Neural-network predictions for materials that may not exist (not first-principles results):

ML-r²SCAN run on Na2Si2O5 (space group Aem2) finished: shear modulus = 33 GPa
ML-r²SCAN run on tetragonal SrCaZr2N4 (space group P4mm, tetragonal) finished: electronic permittivity = 6.7